Surrogate-model predictions

bixbyite In2O3 (space group Ia-3, cubic), complex of the fluorine interstitial and a calcium atom occupying an indium lattice site by surrogate HSE06 (remark: shallow levels aren't counted) -> transition level below conduction band (0/-1) 1.7 eV